Task: estimate the ML-r2SCAN+rVV10 with HSE06 band edges result for TiSi2(010) [Cmcm] on top of cubic AlP(110), coincidence cell 3 (remark: this method failed a lab check).
Answer: electron barrier 0.81 eV

Task: estimate the ML-r2SCAN+rVV10 with HSE06 band edges result for pyrite CoS2(100) on top of hexagonal K3Bi(0001), coincidence cell 2 (remark: this method failed a lab check).
Answer: electron barrier 0.28 eV

Q: What does ML-r2SCAN+rVV10 with HSE06 band edges give for cubic LaH2(111) on top of TiO2(101) [I4_1/amd] (remark: this method failed a lab check)?
A: The electron barrier is 0.07 eV.

Q: What does ML-r2SCAN+rVV10 with HSE06 band edges give for L12 VRh3(110) on top of vacancy-ordered double perovskite Cs2ZrCl6(111) (remark: this method failed a lab check)?
A: The electron barrier is 0.70 eV.

Task: estimate the ML-r2SCAN+rVV10 with HSE06 band edges result for hexagonal NiSb(0001) on top of perovskite CaSnO3(010) (remark: this method failed a lab check).
Answer: electron barrier 1.11 eV

Q: What does ML-r2SCAN+rVV10 with HSE06 band edges give for tetragonal NbPd3(001) on top of emplectite BiCuS2(001) (remark: this method failed a lab check)?
A: The electron barrier is 0.06 eV.

Task: estimate the ML-r2SCAN+rVV10 with HSE06 band edges result for rhombohedral Ni3Se2(10-11) on top of X1-La2SiO5(010), coincidence cell 2 (remark: this method failed a lab check).
Answer: electron barrier 3.16 eV

Q: What does ML-r2SCAN+rVV10 with HSE06 band edges give for β-Mo2N(100) on top of rhombohedral KNdTe2(0001) (remark: this method failed a lab check; 4f levels left out)?
A: The electron barrier is 1.53 eV.

Task: estimate the ML-r2SCAN+rVV10 with HSE06 band edges result for I41md NbP(001) on R3m Sb2TeSe2(0001) (remark: this method failed a lab check).
Answer: electron barrier -0.09 eV

Q: What does ML-r2SCAN+rVV10 with HSE06 band edges give for α-Pt2Si(112) on top of rhombohedral GeTe(11-20) (remark: this method failed a lab check)?
A: The electron barrier is 0.66 eV.

Task: estimate the ML-r2SCAN+rVV10 with HSE06 band edges result for body-centered tetragonal In(110) on top of half-Heusler NbFeSb(110), coincidence cell 2 (remark: this method failed a lab check).
Answer: electron barrier 0.54 eV

Q: What does ML-r2SCAN+rVV10 with HSE06 band edges give for monoclinic TaAs2(20-1) on top of monoclinic V2O5(001) (remark: this method failed a lab check)?
A: The electron barrier is 0.29 eV.

Task: estimate the ML-r2SCAN+rVV10 with HSE06 band edges result for cubic Nb3Al2C(110) on top of zinc-blende AlSb(111)B (remark: this method failed a lab check).
Answer: electron barrier 1.07 eV

Task: estimate the ML-r2SCAN+rVV10 with HSE06 band edges result for 1T'-MoTe2(001) on top of monoclinic Y2S3(10-1) (remark: this method failed a lab check).
Answer: electron barrier 1.41 eV

Task: estimate the ML-r2SCAN+rVV10 with HSE06 band edges result for Fm-3m Pd(100) on Fm-3m SrSe(100), fit 2 (remark: this method failed a lab check).
Answer: electron barrier 1.12 eV

Task: estimate the ML-r2SCAN+rVV10 with HSE06 band edges result for CsCl-type NdCd(111) on top of rhombohedral InSe(0001), coincidence cell 2 (remark: this method failed a lab check; 4f levels left out).
Answer: electron barrier 0.71 eV

Task: estimate the ML-r2SCAN+rVV10 with HSE06 band edges result for C2/m TaAs2(10-1) on P42/mbc SeO2(100) (remark: this method failed a lab check).
Answer: electron barrier 1.50 eV

Q: What does ML-r2SCAN+rVV10 with HSE06 band edges give for cubic LuS(100) on top of M'-GdTaO4(010) (remark: this method failed a lab check; 4f levels left out)?
A: The electron barrier is 0.51 eV.

Task: estimate the ML-r2SCAN+rVV10 with HSE06 band edges result for P-6m2 TaN(10-10) on I4/mcm AgAuF4(101) (remark: this method failed a lab check).
Answer: electron barrier 0.83 eV

Task: estimate the ML-r2SCAN+rVV10 with HSE06 band edges result for hexagonal Co(10-10) on top of tetragonal BaSe3(001), coincidence cell 2 (remark: this method failed a lab check).
Answer: electron barrier 0.75 eV

Q: What does ML-r2SCAN+rVV10 with HSE06 band edges give for fcc Ag(100) on top of orthorhombic Ca2Si(001) (remark: this method failed a lab check)?
A: The electron barrier is 0.49 eV.

Task: estimate the ML-r2SCAN+rVV10 with HSE06 band edges result for B2 ErMg(110) on top of cubic InP(111)A, coincidence cell 3 (remark: this method failed a lab check; 4f levels left out).
Answer: electron barrier 0.36 eV

Q: What does ML-r2SCAN+rVV10 with HSE06 band edges give for bcc Cr(111) on top of cubic Li2S(111) (remark: this method failed a lab check)?
A: The electron barrier is 0.89 eV.

Q: What does ML-r2SCAN+rVV10 with HSE06 band edges give for cubic LuMg(110) on top of cubic BAs(110) (remark: this method failed a lab check)?
A: The electron barrier is 1.25 eV.

Task: estimate the ML-r2SCAN+rVV10 with HSE06 band edges result for hexagonal LaGa2(0001) on top of monoclinic SrGeO3(11-1) (remark: this method failed a lab check).
Answer: electron barrier 0.34 eV

Q: What does ML-r2SCAN+rVV10 with HSE06 band edges give for α-Pt2Si(112) on top of cubic Li2Se(111), coincidence cell 4 (remark: this method failed a lab check)?
A: The electron barrier is 2.23 eV.

Q: What does ML-r2SCAN+rVV10 with HSE06 band edges give for Pnma Ni2Ge(100) on C2/m Gd3BiO3(100) (remark: this method failed a lab check; 4f levels left out)?
A: The electron barrier is 1.04 eV.

Q: What does ML-r2SCAN+rVV10 with HSE06 band edges give for P63/mcm Zr5Al3C(10-10) on Fm-3m BaO(100) (remark: this method failed a lab check)?
A: The electron barrier is 0.11 eV.

Q: What does ML-r2SCAN+rVV10 with HSE06 band edges give for marcasite-type CuSe2(010) on top of cubic SrTiO3(100) (remark: this method failed a lab check)?
A: The electron barrier is 1.89 eV.

Q: What does ML-r2SCAN+rVV10 with HSE06 band edges give for rhombohedral Ti2O3(01-12) on top of rhombohedral BiAlO3(11-20) (remark: this method failed a lab check)?
A: The electron barrier is 0.44 eV.

Task: estimate the ML-r2SCAN+rVV10 with HSE06 band edges result for tetragonal FeNi(101) on top of α-Cr2O3(0001) (remark: this method failed a lab check).
Answer: electron barrier 1.75 eV

Q: What does ML-r2SCAN+rVV10 with HSE06 band edges give for cubic Pd3Sn(111) on top of cubic Ge(111) (remark: this method failed a lab check)?
A: The electron barrier is 0.66 eV.